{"compound": "Ba1 In2 S2 Se2", "space_group": "Cccm", "method": "ML-r²SCAN+rVV10", "B0 [GPa]": 32.6}
{"compound": "Cu2 O3 Sr1", "space_group": "I41/amd", "method": "ML-r2SCAN", "B0 [GPa]": 104}